These calculated values have been blurred a little, so none is exact

4H-SiC (P63mc), Be on the Si site next to a P_C substitution
functional: approximate HSE06
binding energy (positive if they attract) (Fermi level at mid-gap): 1.74 eV

α-Al2O3 (R-3c), single Ti atom replacing Al adjacent to Zn occupying one Al site
functional: approximate HSE06
pair binding energy for a Fermi level at mid-gap: 0.68 eV

HfZrO4 (Pc), substitutional Ta on the Hf sublattice next to interstitial O, an ordered alloy
functional: approximate HSE06
remark: the host may rearrange around Ta_Hf–O_i(+3); the host may rearrange around O_i(+2)
reaction energy gain for Ta_Hf(+1) + O_i(+2) → Ta_Hf–O_i(+3): -0.41 eV

HfO2 (Pca21), complex of C in place of one O atom and La replacing a Hf atom
functional: approximate HSE06
binding energy (attraction positive) for C_O(+2) + La_Hf(-1) → C_O–La_Hf(+1): 1.18 eV